Machine-learning estimates, not calculations

According to ML-estimated HSE06, a Cd_Si substitution beside C on the Si site in β-Si3N4 (space group P63/m) has an association energy for C_Si(0) + Cd_Si(0) → C_Si–Cd_Si(0) of 1.47 eV. At the surrogate HSE06 level, the H interstitial with the In-on-Al substitution as its nearest neighbour in wurtzite AlN (remark: shallow levels aren't counted) shows a +1/-1 level, VBM-referenced of 3.22 eV. At the ML-HSE06 level, the Co interstitial paired with the P-on-Zr substitution at nearest-neighbour distance in HfZrO4 (space group Pc) (an ordered alloy) shows a binding energy (positive if they attract) (P_Zr(-3) + Co_i(0) → P_Zr–Co_i(-3)) of 1.59 eV. At the ML-predicted HSE06 level, La substituting for Ga directly beside a single Fe interstitial in beta-Ga2O3 (remark: shallow levels aren't counted) shows a position of the +1/0 level above the VBM of 3.68 eV.